Estimated by a model fitted to DFT

- diamond cubic Si (space group Fd-3m), interstitial O paired with interstitial O: ML-predicted HSE06 binding energy (positive if they attract) (between neutral defects) 0.64 eV
- monoclinic HfO2, Ti_Hf-H_i complex: ML-estimated HSE06 binding energy (positive if they attract) (Ti_Hf(-2) + H_i(-1) → Ti_Hf–H_i(-3)) -0.36 eV
- zinc-blende SiC, In-on-Si substitution next to a single Ga atom replacing Si: ML-predicted HSE06 binding energy (positive if they attract) (Ga_Si(0) + In_Si(0) → Ga_Si–In_Si(0)) 0.29 eV